{"formula": "cubic Ba3SnO(110)/cubic boron phosphide (111)B interface, lattice match 2", "xc": "ML-r²SCAN+rVV10", "remark": "this method failed a lab check", "W_sep [J/m²]": 1.49}
{"formula": "tetragonal bismuth oxyselenide (101)/orthorhombic calcium bromide (100) interface", "xc": "ML-r²SCAN+rVV10", "remark": "this method failed a lab check", "W_sep [J/m²]": 0.24}
{"formula": "monoclinic gadolinium niobate (010)/cubic PdCu3(110) interface, lattice match 3", "xc": "ML-r²SCAN+rVV10", "remark": "this method failed a lab check", "W_sep [J/m²]": 1.21}
{"formula": "Fm-3m Ni(100) on Pm-3m LaAlO3(110)", "xc": "ML-r²SCAN+rVV10", "remark": "this method failed a lab check", "W_sep [J/m²]": 1.77}